At the ML-r²SCAN level, ScCo2Si3 (C2/m) shows a first (lowest) plasmon energy of 20 eV.
According to ML-r²SCAN+U, HfMoO4 (I41/amd) has an E(VB) − E(VB−1) in the spin channel of the valence-band maximum of 0.02 eV.
At the ML-r²SCAN+rVV10 level, Cd2BiB2SbS8 (P21) shows a conduction-band density-of-states effective mass of 1.1 m0.
At the ML-r²SCAN level, Ti₂Os (P3̄m1, #164) shows a cohesive energy per atom with spin-orbit coupling (SOC) of 6.1 eV per atom.
According to ML-r²SCAN with HSE06 band edges, the Oᵢ defect in BiTaO₄ (C2/c, #15) (in the growth that favours it most) (remark: further charges may be stable) has a formation energy at the VBM for charge state +1 of 1.9 eV.
According to ML-r²SCAN, GeIrSn (P4/nmm, #129) has an absolute value of the spin polarization at EF of 4 %.
According to ML-r²SCAN+U, Cu₂CoGeO₅ (C2/m, #12) has a Weiss temperature of -33 K.
At the ML-r²SCAN+rVV10 level, LaPbCO₄ (C2/c, #15) shows a cohesive energy per atom with spin-orbit coupling (SOC) of 5.9 eV per atom.
According to ML-r²SCAN, CaIr₂In₉ (P6/mmm, #191) has an elastic constant C33 of 107 GPa.
According to ML-r²SCAN, InFe4Co3CuPt2 (Pmm2) has an E_coh of 4.7 eV per atom.
According to ML-r²SCAN+rVV10, C14H10MgN6O4 (Cc) has a predicted direct band gap of 3.2 eV.
At the ML-r²SCAN+rVV10 level, NaCdBrCl₂ (P4/mmm, #123) shows a predicted direct band gap of 3.1 eV.